Predictions of a model fitted to DFT for known or invented materials (not first-principles results)

We ran ML-r²SCAN on orthorhombic Cl1 K1 Nb2 O6 Sr1 in Imma, no. 74 and found that its high-frequency dielectric constant ε∞ (r2SCAN) is 3.88.
When cubic Fe1 Ir3 in Fm-3m, no. 225 is calculated with ML-r²SCAN, the direction-averaged coefficient of linear thermal expansion (CLTE) at 300 K is 7.9 10⁻⁶/K.
We ran ML-r²SCAN on RuNiCuGe in F-43m and found that its G is 74 GPa.
We ran ML-r2SCAN and r2SCAN+rVV10 on monoclinic Ce1 Na2 Pu1 Se4 in P2/m, no. 10 and found that its high-frequency dielectric constant ε∞ is 5.71.
We ran ML-r²SCAN on monoclinic Au4 Nb2 V3(011) in P2_1/c, no. 14 and found that its surface energy σ is 1.75 J/m^2.
We ran ML-r²SCAN on cubic F14 Na3 Rb3 Rh1 Sn1(111) in Fm-3m, no. 225 (from the bulk band edges) and found that its valence band maximum below the vacuum level is 5.64 eV.
We ran ML-r2SCAN+rVV10 with HSE06 band edges on BaAu2P4 (001) with a Rb2Se (110) overlayer and found that its band offset VBM(Rb2Se) − VBM(BaAu2P4) is -1.10 eV.
When rhombohedral O6 Sb1 Y1 Zn2(21-31) in R3, no. 146 is calculated with ML-r²SCAN, the surface energy σ is 1.36 J/m^2.
When glassy Ge9Se23Si20Te48 is calculated with ML-r²SCAN (remark: a learned potential made the glass), the static dielectric constant is 11.7.
We ran ML-r²SCAN on Ca2Cu15Ag2 in R-3m and found that its formation energy per atom is -0.04 eV/atom.
When tetragonal Co3 Ga1 Hf1 Ir2 Mn1 in P4/mmm, no. 123 is calculated with ML-HSE, the predicted band-gap energy is 0.00 eV.
When triclinic Cu23 Ga17(001) in P1, no. 1 is calculated with ML-RPBE, the carbon adsorption energy calculated with the RPBE functional is 3.59 eV.
When tetragonal Ca1 Co1 F4 in I4_1/a, no. 88 is calculated with ML-r2SCAN+U, the formation energy per atom is -3.27 eV/atom.
When glassy S8Sb4Se88 is calculated with ML-r2SCAN+rVV10 (remark: a learned potential made the glass), the ΔEf is 0.08 eV/atom.
When Al0.3125Ga0.6875As0.625P0.375/In0.0625Al0.9375P on ZnSe(001) is calculated with ML-HSE06 + spin-orbit coupling (remark: this method failed a lab check), the band offset VBM(Al0.3125Ga0.6875As0.625P0.375) − VBM(In0.0625Al0.9375P) is 0.61 eV.
When amorphous As16Ge6Sb66Te12 is calculated with ML-r2SCAN+D3 (remark: a learned potential made the glass), the predicted band gap (tail states excluded) is 0.99 eV.
We ran ML-r2SCAN with HSE06's shift on glassy La0.73Hf0.21Si0.06O1.635 (remark: a learned potential made the glass; this method failed a lab check) and found that its predicted optical gap E_opt from Tauc extrapolation is 5.24 eV.
We ran ML-r²SCAN on monoclinic Ba3 Co1 Sc1 in C2/m, no. 12 and found that its ħω_p is 1.47 eV.
We ran ML-r2SCAN+rVV10 on monoclinic Cd1 Li2 Se4 Ti1 in Pc, no. 7 and found that its formation energy per atom is -1.15 eV/atom.
When glassy B0.83Si0.11Ta0.06O1.615 is calculated with ML-r2SCAN with HSE06's shift (remark: a learned potential made the glass; this method failed a lab check), the predicted optical gap E_opt from Tauc extrapolation is 6.23 eV.
When tetragonal Al1 Ir1 Se3 in P4/mnc, no. 128 is calculated with ML-r2SCAN+rVV10 (remark: without LO-TO splitting), the ω_max(Γ) is 409 cm^-1.
When CuInS2 (110) with a cubic PbTiO3 (100) overlayer is calculated with ML-r2SCAN+rVV10 with HSE06 band edges, the band offset VBM(PbTiO3) − VBM(CuInS2) is -1.36 eV.
When orthorhombic Ag1 Al1 S3 Zn1 in C222_1, no. 20 (temperature: 300) is calculated with ML-r²SCAN, the r2SCAN-BTE orientationally averaged lattice thermal conductivity at 300 K in the isotopically pure limit is 2.31 W/(m K).
When a Hf(Zr) center in cubic Ba2 Hf1 O6 Zr1 in Fm-3m, no. 225 is calculated with ML-HSE (remark: further charges may be stable), the (0/-1) defect level above the top of the valence band is 5.13 eV.
When glassy H47Ni34Si19 (2.288 g/cc) is calculated with ML-r2SCAN+rVV10 (remark: a learned potential made the glass), the elastic modulus is 132 GPa.
When the Cd0.75Mg0.25S0.5Se0.5/InP heterojunction, coherently strained to (001)-oriented InP is calculated with ML-HSE06 + spin-orbit coupling (remark: this method failed a lab check), the band offset CBM(InP) − CBM(Cd0.75Mg0.25S0.5Se0.5) is 0.03 eV.
When the interface between Ag (001) and Sn-terminated orthorhombic perovskite-type SrSnO3 (010) is calculated with ML-r2SCAN+rVV10 (remark: this method failed a lab check), the reversible work per unit area to separate the interface into two free surfaces is 1.27 J/m^2.
When Sc14Te21MoS3 in C2/m is calculated with ML-HSE, the predicted band-gap energy is 0.04 eV.
We ran ML-r2SCAN+rVV10 on the V2AlC (0001)/Zn2SnO4 (001) [spinel (100)] interface (remark: this method failed a lab check) and found that its work per unit area to separate the interface into two free surfaces is 3.29 J/m^2.
When a neutral N vacancy in BiB4N4 in P21/c (N-rich) is calculated with ML-r²SCAN, the E_f is 6.67 eV.
We ran ML-HSE06 + spin-orbit coupling on the AlAs1−xPx (x = 0.8125)/AlAs heterojunction, coherently strained to (110)-oriented InP (remark: this method failed a lab check) and found that its band offset VBM(AlAs0.1875P0.8125) − VBM(AlAs) is -0.20 eV.
When triclinic F14 In2 Mo1 O2 Pd2 in P-1, no. 2 is calculated with ML-r²SCAN, the predicted band-gap energy is 0.89 eV.